{"compound": "ordered Zn0.5Mg0.5S", "space_group": "#31", "method": "ML-HSE06 hybrid DFT", "estimated band gap with spin-orbit coupling [eV]": 3.88}
{"compound": "sodium pyrosulfate", "space_group": "#2", "method": "ML-r2SCAN meta-GGA", "bulk over shear modulus": 1.88}